Estimated by a model fitted to DFT

Task: estimate the surrogate HSE06 result for a Te substitutional on O neighboring Li in an interstitial position (Te_{O}–Li_{i}) in baddeleyite-type HfO2.
Answer: pair binding energy for (Te_{O}–Li_{i})[-] formed from Te_{O}[0] + Li_{i}[-] (positive = bound) 0.8 eV

Task: estimate the surrogate HSE06 result for a Mg substitutional on Ga neighboring a P substitutional on Ga (Mg_{Ga}–P_{Ga}) in wurtzite GaN.
Answer: pair binding energy for (Mg_{Ga}–P_{Ga})[+] formed from Mg_{Ga}[-] + P_{Ga}[2+] (positive = bound) 1.06 eV

Q: What does surrogate HSE06 give for interstitial H next to interstitial Si in diamond cubic Si (Fd-3m)?
A: The pair binding energy for (H_{i}–Si_{i})[+] formed from H_{i}[+] + Si_{i}[0] (positive = bound) is 2.53 eV.

Q: What does ML-estimated HSE06 give for an O substitutional neighboring a C self-interstitial (O_{C}–C_{i}) in diamond (C)?
A: The pair binding energy for neutral pair from neutral constituents (positive = bound) is 5.34 eV.

Q: What does surrogate HSE06 give for B on C's site next to Sn on C's site in 4H-SiC (P63mc)?
A: The pair binding energy for (B_{C}–Sn_{C})[2+] formed from B_{C}[0] + Sn_{C}[2+] (positive = bound) is 1.43 eV.

Q: What does surrogate HSE06 give for a Li substitutional on Si neighboring K in an interstitial position (Li_{Si}–K_{i}) in low quartz (SiO2)?
A: The pair binding energy for (Li_{Si}–K_{i})[2-] formed from Li_{Si}[3-] + K_{i}[+] (positive = bound) is 3.51 eV.

Task: estimate the ML-predicted HSE06 result for an As substitutional on N neighboring Ni in an interstitial position (As_{N}–Ni_{i}) in wurtzite AlN (P63mc, No. 186).
Answer: pair binding energy for (As_{N}–Ni_{i})[2+] formed from As_{N}[+] + Ni_{i}[+] (positive = bound) 0.67 eV

Task: estimate the ML-predicted HSE06 result for an Al substitutional on Ga neighboring vanadium in an interstitial position in monoclinic Ga2O3.
Answer: pair binding energy for neutral pair from neutral constituents (positive = bound) 0.02 eV